Machine-learned estimates follow: all values approximate what the named method would give, and none is a calculation or measurement. Some random noise has been added.

Estimated segregation energy per dopant atom for In substituting for Si at the interface that SiGe(001) forms with LaSi2 (remark: an idealized interface) (surrogate r2SCAN): -1.28 eV.
The short answer is that the surrogate HSE06 pair dissociation energy (energy needed to split the neutral pair into isolated neutral defects) for a defect pair in silicon with interstitial Zn next to Mn at an interstitial site is 0.9 eV.
In surrogate HSE06, the binding energy (neutral pair relative to its separate neutral parts, positive if bound) associated with a defect pair in SiGe, ordered as zinc blende (the real alloy is random) with an interstitial Zn atom next to In at a site normally held by Ge is about 1.7 eV.
In this work, the binding energy for a complex of Zr at an interstitial site and a single Se atom replacing S at nearest-neighbour separation in zinc-blende ZnS (remark: all defects neutral) at the surrogate HSE06 level is 0.65 eV.
The surrogate HSE06 result for the defect-defect binding energy of wurtzite GaN containing an interstitial Ta atom and the F_i defect as nearest neighbours (remark: all defects neutral) is about 4.1 eV.
With the surrogate r2SCAN+rVV10 functional, the relaxed separation work (lower of the values for leaving the impurity on the film or on the substrate) for Au(001) deposited over Mg at 10.3 atoms per nm² on Sc2O3(110) (bixbyite structure) (remark: this method failed a lab check: a work of adhesion's change between two substrates) works out to 1.9 J/m².
The binding energy (drop in energy from two distant neutral defects to one neutral pair) obtained with surrogate HSE06 for Sr on the Si sublattice with a single vanadium atom replacing Si as its nearest neighbour in Si is about 2.8 eV.
The surrogate HSE06 result for the pair binding energy (neutral charge states, negative if unbound) of the nearest-neighbour pair of Nb occupying one B site and Ta on the B sublattice in BN (P63/mmc) is 1.63 eV.
Our surrogate r2SCAN estimate of the segregation energy (dopant energy at the best interface site minus that inside the semiconductor) for the Ni3Sn4/Si(111) interface with substitutional Bi on the Si site (remark: an idealized interface) is -0.9 eV.
Method: surrogate HSE06; property: neutral binding energy (referenced to the two isolated neutral defects, positive if pairing is favoured); structure: a single H atom replacing C and Mo at a site normally held by Si side by side in SiC (P63mc); value: about 2.2 eV.
As for the Be_W substitutional defect and a single Pt atom replacing W in adjacent positions in the bulk 2H-WSe2 lattice, the binding energy (drop in energy from two distant neutral defects to one neutral pair) with surrogate HSE06 comes out at about 0.8 eV.
